R-3 La4Ti3O12(10-14) on P-4m2 InGaAs2(001) [zincblende (100)] | ML-r2SCAN+rVV10 (remark: this method failed a lab check) | work of separation 1.0 J/m²
Li2O(111) [Fm-3m] with a Tl2PtCl6(111) [Fm-3m] overlayer | ML-r2SCAN+rVV10 (remark: this method failed a lab check) | work of separation 0.3 J/m²
R-3m Ba3As2O8(0001) on P42/mnm SnO2(100) | ML-r2SCAN+rVV10 (remark: this method failed a lab check) | work of separation 0.3 J/m²
P63mc BeO(10-10) on R-3m Ba3P2O8(0001) | ML-r2SCAN+rVV10 (remark: this method failed a lab check) | work of separation 0.6 J/m²
Fm-3m ScSb(100) on Fm-3m TiC(100) | ML-r2SCAN+rVV10 (remark: this method failed a lab check) | work of separation 1.2 J/m²
CoGe(001) [C2/m] with a ScB2(11-20) [P6/mmm] overlayer, coincidence cell 3 | ML-r2SCAN+rVV10 (remark: this method failed a lab check) | work of separation 4.1 J/m²
Fm-3m NbN(100) on R-3m BaSiF6(11-20) | ML-r2SCAN+rVV10 (remark: this method failed a lab check) | work of separation 0.5 J/m²
I-4 Hg2GeSe4(001) on P-1 In4Sn3O12(001) | ML-r2SCAN+rVV10 (remark: this method failed a lab check) | work of separation 0.7 J/m²